# Properties predicted by machine learning for possibly hypothetical materials

[ML-r²SCAN+rVV10 with HSE06 band edges] monoclinic Na3Sc2USe6 (C2/m), Sc vacancy defect (Vac_Sc), in the growth limit that most favours this defect (remark: further charges may be stable): formation energy with the Fermi level at midgap = 0.63 eV
[ML-r²SCAN+rVV10 with HSE06 band edges] h-BN monolayer on a ZrSiTe electrode (remark: this method failed a lab check): n-type barrier height = 3.74 eV